Estimates for ideal, clean interfaces

compound & theory & remark & result \\
\hline
fcc aluminum(111) on top of hcp erbium(10-10) & estimated r²SCAN+rVV10 & - & interface separation energy 2.5 J m-2 \\
tetragonal copper dialuminide (110) on top of body-centered tetragonal indium(110) & estimated r²SCAN+rVV10 & - & interface separation energy 1.4 J m-2 \\
hexagonal Ti₂AlC(0001) on top of fluorite thorium dioxide (111) & estimated r²SCAN+rVV10 & this method failed a lab check: work of separation & interface separation energy 2 J m-2 \\
orthorhombic AlInN₂(100) [wurtzite (11-20)] on top of hexagonal zinc oxide (11-20) & estimated r²SCAN+rVV10 & - & interface separation energy 4.1 J m-2 \\
tin(100)–rock salt-structured lithium fluoride (110) interface & estimated r²SCAN+rVV10 & this method failed a lab check: a work of adhesion's change between two substrates & work of interfacial separation per unit area 0.3 J m-2 \\
F-43m ErNiSb(110) on F-43m YNiBi(110) & estimated r²SCAN+rVV10 & - & interface separation energy 2.8 J m-2 \\
monoclinic titanium monoxide (20-1) on top of NaTl-type LiGa(100) & estimated r²SCAN+rVV10 & - & interface separation energy 1.5 J m-2 \\
hexagonal niobium nitride (10-10) on top of tetragonal BaHfN₂(001) & estimated r²SCAN+rVV10 & this method failed a lab check: work of separation & interface separation energy 1.1 J m-2 \\
D0a TaNi₃(001) on top of orthorhombic nickel monosilicide (011) & estimated r²SCAN+rVV10 & - & interface separation energy 3.8 J m-2 \\
B2 HoMg(100) on top of tetragonal dihafnium silicide (101) & estimated r²SCAN+rVV10 & - & interface separation energy 2.7 J m-2 \\
orthorhombic dicalcium germanide (011) on top of tetragonal Ba₂HfS₄(001) & estimated r²SCAN+rVV10 & - & interface separation energy 0.9 J m-2 \\
P-3m1 PdTe2(0001) on P-3m1 Li2CeP2(0001) & estimated r²SCAN+rVV10 & this method failed a lab check: work of separation & interface separation energy 0.7 J m-2 \\
tetragonal manganese aluminum (201) on top of cubic cesium tellurium bromide (111) & estimated r²SCAN+rVV10 & this method failed a lab check: work of separation & interface separation energy 0.9 J m-2 \\
NaTl-type LiGa(111) on top of tetragonal Mn₂Au(103) & estimated r²SCAN+rVV10 & - & interface separation energy 1.6 J m-2 \\
fcc palladium(110) on top of L21 Co₂FeAl(111) & estimated r²SCAN+rVV10 & - & interface separation energy 4 J m-2 \\
fcc lead(111) on top of pyrite-type platinum diarsenide (110) & estimated r²SCAN+rVV10 & this method failed a lab check: work of separation & interface separation energy 1.4 J m-2 \\
Pm-3m ZrRu(111) on P6422 TaSi2(0001) & estimated r²SCAN+rVV10 & - & interface separation energy 4.9 J m-2 \\
orthorhombic trinickel boride (001) on top of triclinic HZO(101) [baddeleyite (-101)] & estimated r²SCAN+rVV10 & this method failed a lab check: work of separation & interface separation energy 2.3 J m-2 \\
iridium(001)–wurtzite-structured gallium nitride (10−10) interface & estimated r²SCAN+rVV10 & this method failed its lab check & work of interfacial separation per unit area 3 J m-2 \\
R-3m RbHoS2(0001) on P-3m1 Mg3Sb2(0001) & estimated r²SCAN+rVV10 & - & interface separation energy 0.5 J m-2 \\
trigonal Ni₂In₃(10-10) on top of monoclinic zinc metasilicate (100) & estimated r²SCAN+rVV10 & this method failed a lab check: work of separation & interface separation energy 1.7 J m-2 \\
L12 CuAu₃(111) on top of rhombohedral bismuth telluride (0001) & estimated r²SCAN+rVV10 & this method failed a lab check: work of separation & interface separation energy 0.8 J m-2 \\
P42/mnm RuO2(100) on F-43m GaN(100) & estimated r²SCAN+rVV10 & this method failed a lab check: work of separation & interface separation energy 4 J m-2 \\
orthorhombic FeAl₆(001) on top of hexagonal molybdenum disulfide (0001) & estimated r²SCAN+rVV10 & this method failed a lab check: work of separation & interface separation energy 0.7 J m-2 \\
Fm-3m CaO(100) on P4/nmm SrTiN2(001) & estimated r²SCAN+rVV10 & - & interface separation energy 0.6 J m-2 \\
titanium disilicide (010) [Fddd] on top of rhombohedral B₁₃C₂(0001) & estimated r²SCAN+rVV10 & - & interface separation energy 3.5 J m-2 \\
tantalum nitride (11-20) [P-62m] on top of orthorhombic molybdenum diphosphide (111) & estimated r²SCAN+rVV10 & - & interface separation energy 1.5 J m-2 \\
tetragonal dititanium nitride (110) on top of trigonal magnesium chloride (0001) & estimated r²SCAN+rVV10 & this method failed a lab check: work of separation & interface separation energy 0.5 J m-2 \\
marcasite-type copper diselenide (010) on top of hexagonal copper(II) sulfide (0001) & estimated r²SCAN+rVV10 & - & interface separation energy 0.8 J m-2 \\
rhombohedral LiPb(10-11) on top of tetragonal potassium tetrachloroplatinate (201) & estimated r²SCAN+rVV10 & this method failed a lab check: work of separation & interface separation energy 0.7 J m-2 \\
trigonal titanium diselenide (0001) on top of tetragonal TiAlN₂(001) [rock salt (100)] & estimated r²SCAN+rVV10 & - & interface separation energy 1.6 J m-2 \\
P63/mmc Ti2AlN(0001) on Fm-3m Au(100) & estimated r²SCAN+rVV10 & - & interface separation energy 4.5 J m-2 \\